Values estimated by a neural network for possibly hypothetical materials (not simulated directly)

ML-r2SCAN meta-GGA run on intermetallic HfAuRh2 [I4/mmm, #139] finished: bulk modulus = 214 GPa
ML-r2SCAN meta-GGA run on Mn6V16P7 [Fm-3m], Mn and V on each other's sites, charge: 0 finished: energy to exchange two nearby atoms = 0.38 eV
ML-HSE06 hybrid DFT run on C2 O14 Ta3 Zn1 [P21, #4], (001) surface, from the bulk band edges finished: ionization energy = 9.20 eV
ML-r2SCAN+rVV10 run on Ga2 In3 Ni1 Pt14 Te3 [C2/c, #15], (010) surface finished: work function = 4.73 eV
ML-r2SCAN+rVV10 with HSE06 band edges run on In(101) on SrMoO4(001) (scheelite structure) finished: electron barrier = 0.75 eV
ML-r2SCAN meta-GGA run on cobalt [P63/mmc, #194], (10-11) surface finished: surface energy = 2.50 J/m2
ML-r2SCAN meta-GGA run on LaMg3As3 (lanthanum magnesium arsenide) [R-3, #148] finished: mean electron effective mass = 0.68 m_e
ML-r2SCAN with hybrid band edges run on Pr0.8Si0.2O1.37N0.15/GaN interface (remark: a learned potential made the glass; this method failed a lab check; 4f levels left out) finished: electron barrier = 1.73 eV
ML-r2SCAN meta-GGA run on Ba3Ti2O7 (barium titanium oxide) [Cmc21, #36], (100) surface finished: ionization energy = 3.39 eV
ML-r2SCAN meta-GGA run on Mg2Sn3Te3 (magnesium tin telluride) [R-3, #148] finished: bulk modulus = 37.0 GPa
ML-HSE06+SOC run on InAs0.8125Sb0.1875/In0.5625Al0.4375As0.9375P0.0625 heterojunction, pseudomorphic on InP(001) (remark: this method failed a lab check) finished: hole barrier from the first layer into the second = 0.66 eV
ML-r2SCAN meta-GGA run on Hf2Si on β-Ga2O3(010) finished: interface energy = -1.53 J/m²
ML-r2SCAN+rVV10 run on intermetallic Fe5Pd3 [C2/m, #12] finished: bulk modulus = 179 GPa
ML-r2SCAN meta-GGA run on VPt3 on diamond(110) finished: interface energy = 4.17 J/m²
ML-r2SCAN meta-GGA run on ZnAl2SnN4 [Pc] finished: electronic permittivity by r2SCAN = 5.16
ML-r2SCAN meta-GGA run on Hf2 Na2 S9 Si2 [C2/c, #15] finished: electronic permittivity = 5.17